The ML-estimated coefficient of thermal conductivity of Ca4Zr3S10 is 0.71 W m⁻¹ K⁻¹. The ML-estimated static dielectric constant of Sr2BiSbO6 [I4/m] is 26. The ML-estimated band-gap energy of CaMo0.4Te0.6O4 is 3.23 eV. The ML-estimated bulk modulus of W5GeGa2 is 239 GPa. The ML-estimated coefficient of thermal conductivity of Sm2OS1.84Se0.16 is 0.78 W m⁻¹ K⁻¹. The ML-estimated volume per atom of LiSi2Ni is 12.36 Å³. The ML-estimated lattice parameter c of I41/amd SmCo9Sb2 is 7.22 Å. The ML-estimated ΔH_f of Mo0.06V0.94 is -0.04 eV/atom.